Estimates, from a fitted model

We note that UCsBO5 has an ML-estimated volume per atom of 16.9 Å³.